Surrogate-model predictions

Within estimated HSE06, interstitially diffusing Ge carrying total charge +4 in Cu2O [Pn-3m] (cuprite) is found to have a migration barrier of 0.93 eV.

Interstitial B, q = +3 in ZnTe (zinc-blende) was studied in surrogate HSE06, where its rate-limiting migration barrier equals 1.02 eV.

The C-on-Al substitution in the first coordination shell of Cu at an interstitial site in α-Al2O3 was studied in ML-predicted HSE06, where its complex binding energy, C_Al(0) + Cu_i(+1) → C_Al–Cu_i(+1) equals 1.94 eV.

The +2 state of the interstitial Pd atom in Si (diamond-cubic) was studied in estimated HSE06, where its kinetic barrier to long-range diffusion equals 0.72 eV.

Cl(O) diffusing via V(O) in charge state +1 in La2O3 [P-3m1] (hexagonal) was studied in surrogate HSE06, where its migration barrier equals 2.76 eV.

Within ML-estimated r2SCAN, interstitially diffusing Ta carrying total charge +2 in GaAs (zinc-blende) is found to have a migration barrier of 1.92 eV.

Interstitial iron beside a gallium atom occupying a phosphorus site in zinc-blende InP [F-43m] was studied in ML-predicted HSE06 (remark: shallow levels aren't counted), where its 0/-1 level, VBM-referenced equals 1.21 eV.

Within ML-predicted HSE06, a complex of Hf at a site normally held by Zr and the C-on-Zr substitution at nearest-neighbour separation in zircon, ZrSiO4 (remark: shallow levels aren't counted) is found to have a +3/+2 level, VBM-referenced of 0.18 eV.

Ag on Ce's site next to interstitial Cu in ceria (CeO2) [Fm-3m] was studied in estimated HSE06, where its binding energy (positive if they attract) (Ag_Ce(-2) + Cu_i(+2) → Ag_Ce–Cu_i(0)) equals 1.75 eV.

Within ML-HSE06, interstitially diffusing C in the +2 charge state in BeO [P63mc] (wurtzite) is found to have an activation energy for migration of 1.73 eV.

Ga on Si's site next to interstitial vanadium (V, which isn't a vacancy) in 4H-SiC [P63mc] was studied in ML-estimated DFT-HSE06 (remark: shallow levels aren't counted), where its (0/+1) CTL above the VBM equals 1.97 eV.

Within ML-HSE06, one Cd atom in place of a host Mg atom immediately neighbouring Ga substituting for Mg in rock-salt MgO (remark: shallow levels aren't counted) is found to have a transition level above valence band (+2/+1) of 0.56 eV.

Within surrogate r2SCAN, Sb interstitial in charge state +3 in Si3N4 [P63/m] (β-phase) is found to have a diffusion barrier of 0.33 eV.

A single Cl atom replacing S next to a single Cu atom replacing Mo in molybdenite (MoS2) [P63/mmc] was studied in estimated HSE06, where its fixed-charge binding energy for Cl_S(+1) + Cu_Mo(-2) → Cl_S–Cu_Mo(-1) equals 1.69 eV.

Within ML-estimated r2SCAN, Mn migration by the vacancy mechanism in CoSi2 [Fm-3m] (fluorite-type, on Si's site, paired with a vacancy of Si) is found to have a diffusion barrier of 1.89 eV.

Interstitial hydrogen beside hydrogen substituting for germanium in germanium was studied in ML-predicted HSE06, where its binding energy (positive if they attract) (Fermi level at mid-gap) equals 1.77 eV.

Within surrogate HSE06, substitutional Ge on the B site immediately neighbouring the Ni_i defect in h-BN [P63/mmc] (remark: shallow levels aren't counted) is found to have a +1/0 thermodynamic level (from VBM) of 2.85 eV.

The Be_Si-Sn_Si pair in α-quartz SiO2 was studied in ML-predicted HSE06, where its binding energy (Fermi level at mid-gap) equals 0.3 eV.

Within ML-HSE06, the Re_Hf-S_O complex in monoclinic HfO2 [P21/c] is found to have a pair binding energy (Re_Hf(+3) + S_O(0) → Re_Hf–S_O(+3)) of 0.61 eV.

The Si_In-O_i pair in InGaZnO4 [P2/m] (an ordered alloy) was studied in ML-predicted HSE06 (remark: shallow levels aren't counted), where its +1/-1 thermodynamic level (from VBM) equals 2.4 eV.

Lu at a site normally held by Y paired with substitutional Ag on the Y site at nearest-neighbour distance in bixbyite Y2O3 was studied in ML-estimated HSE06 (remark: shallow levels aren't counted), where its (+1/0) level measured from the valence band maximum equals 0.63 eV.

Within ML-HSE06, a complex of a Fe atom occupying an In site and a missing In atom in bixbyite In2O3 is found to have a binding energy at E_F = the conduction band's bottom of -0.07 eV.

Within ML-predicted HSE06, the Si_Zr substitutional defect with the P-on-O substitution as its nearest neighbour in HfZrO4 [Pc] (an ordered alloy) (remark: shallow levels aren't counted) is found to have an energy of the +3/+1 transition above the valence band top of 2.81 eV.

Within surrogate r2SCAN, mobile interstitial B with charge 0 in quartz-type GeO2 is found to have a migration barrier of 1.77 eV.

Vacancy-mediated Zr diffusion in GaSb [F-43m] (zinc-blende, on Ga's site, paired with a vacancy of Ga, charge -2) was studied in ML-predicted r2SCAN, where its migration barrier equals 1.9 eV.

Within ML-estimated HSE06, the first-neighbour pair formed by substitutional Cd on the Zr site and a single O vacancy in monoclinic ZrO2 is found to have a complex binding energy with E_F at the host's own trapped hole's level of 0.68 eV.

Within estimated HSE06, As on interstitial sites, q = +2 in ZnSe [F-43m] (zinc-blende) is found to have a rate-limiting migration barrier of 0.71 eV.

The nearest-neighbour configuration of Sb substituting for Sr and Si occupying one Ti site in tetragonal SrTiO3 [I4/mcm] was studied in surrogate HSE06 (remark: shallow levels aren't counted), where its +1/-1 thermodynamic level (from VBM) equals 3.25 eV.

Substitutional B on the Si sublattice paired with a Nb_Si substitution in hafnon, HfSiO4 was studied in surrogate HSE06, where its binding energy (positive if they attract) (Fermi level at the valence band's top) equals 0.01 eV.

Within estimated HSE06, substitutional Zn on the Al site with a single N interstitial as its nearest neighbour in wurtzite AlN is found to have a complex binding energy, Zn_Al(-1) + N_i(-3) → Zn_Al–N_i(-4) of -1.28 eV.

Co migration by the interstitial mechanism in ZnS [F-43m] (zinc-blende, charge -1) was studied in estimated r2SCAN, where its migration barrier equals 0.77 eV.

Within surrogate HSE06, a single Ga vacancy and one Al atom in place of a host In atom side by side in CuAu-type InGaAs2 (an ordered alloy) is found to have a charge-neutral pair binding energy of 0.04 eV.